Output of a DFT surrogate for possibly hypothetical materials

ordered TaNiIn0.5Ga0.5 (P-4m2) was studied in ML-DFT-r2SCAN, where its ionic dielectric constant equals 7.0.
ordered Mo0.4W0.6Br2Cl2 (C2) was studied in ML-r2SCAN+U+rVV10 shifted to the HSE06 gap, where its long-wavelength Δn equals 0.144.
Within ML-DFT-r2SCAN, Ni6ZrAl5 (Immm) is found to have a L* of 74.1.
Within ML-r2SCAN+U, Ca2UWO6 (C2/m) is found to have a hole mass parallel to the c-axis of 4.2 m_e.
Within ML-DFT-r2SCAN, ordered Ga0.75Al0.25Cu2 (R3m) is found to have a lowest plasmon energy ħω_pl of 15.1 eV.
Ir3FeN (Pm-3m) was studied in ML-DFT-PBEsol, where its energy change from FM to the most stable non-FM ordering equals -56 meV per magnetic atom.
Within ML-r2SCAN+rVV10, Zn2Rh5Bi3 (P4/mmm) is found to have a magnetization M of 0.001 μB/atom.
Within ML-DFT-r2SCAN, Fe5Pt4 (I4/mmm) is found to have a ρ_0λ along the best axis of 10.0 ×10⁻¹⁶ Ω m².
Within ML-DFT-r2SCAN, HfIrCu4 (F-43m) is found to have a characteristic Debye temperature Θ of 345 K.
Ir (001)/WO2 (100) was studied in ML-r2SCAN+rVV10 (remark: this method failed a lab check), where its contact angle θ equals 104 deg.
Within ML-DFT-r2SCAN, RbCdSn2(BO3)2F (P-31c) is found to have an electron mass m* in the basal (ab) plane of 0.57 m_e.
Within ML-r2SCAN, against HSE06's band edges, yttrium incorporated on the carbon sublattice (Y(C)) in CO2 (R-3m) is found to have a trap depth of the deepest defect level, relative to the nearest band edge of 3.70 eV.